Machine-learning estimates, not calculations

monoclinic ZrO2, nearest-neighbour configuration of the H interstitial and Re occupying one Zr site by surrogate HSE06 (remark: shallow levels aren't counted) => location of ε(0/-1) above the valence band edge 4.04 eV
wurtzite ZnO, C on Zn's site next to Cl on O's site by ML-predicted HSE06 (remark: shallow levels aren't counted) => transition level for +3/+1 relative to the VBM 1.48 eV
wurtzite GaN, Cl on N's site next to interstitial N by ML-HSE06 (remark: shallow levels aren't counted) => +3/+1 level, VBM-referenced 0.26 eV
zinc-blende InP, Al_In-P_In pair by estimated HSE06 (remark: shallow levels aren't counted) => position of the +1/0 level above the VBM 1.02 eV